| formula | space group | system | functional | remark | result |
|---|---|---|---|---|---|
| Rh3FeMn2Sb2(201) surface | P-4m2 | - | ML-RPBE | - | OH adsorption energy (RPBE) -0.41 eV |
| a-Ge56Te30Se9S5 | - | - | ML-r²SCAN | a learned potential made the glass | static dielectric constant 27.7 |
| Au5Sr2Cs(010) surface | Cmcm | - | ML-r²SCAN | - | WF 1.43 eV |
| c-boron nitride | - | Cu substituting for B | an ML model of the study of a defect (r2SCAN, against HSE06's band edges) | further charges may be stable | defect formation energy E_f (EF at midgap, most favorable chemical potentials) 6.66 eV |
| W2ZnLi2O8 | P-1 | neutral Va_O, O-rich regime | ML-r2SCAN+U | - | ΔEf 5.15 eV |
| PdSb deposited on AlGaSb2(110) | - | - | ML-r²SCAN | - | interface energy 0.44 J/m² |
| tetragonal Y2Ge2O7(001) deposited on tetragonal BaCu2O2(100) | - | - | ML-r2SCAN+rVV10 | this method failed a lab check | ideal work of separation (W_sep) 1.36 J/m² |
| GaBeAsTe | Pmn2_1 | - | ML-r2SCAN+rVV10 | - | electron effective mass m* 0.31 m_0 |
| VBaS3 | Cc | - | ML-r²SCAN | - | ε_inf 7.42 |
| amorphous Ge26Si6S68 | - | - | ML-r2SCAN+D3 | a learned potential made the glass | estimated bandgap energy with band tails omitted 2.42 eV |
| Al4SeS8 | F-43m | - | ML-r²SCAN | - | rigidity modulus 21.6 GPa |
| InV4C2S | P-6m2 | - | ML-r²SCAN | - | estimated band gap Eg 0.00 eV |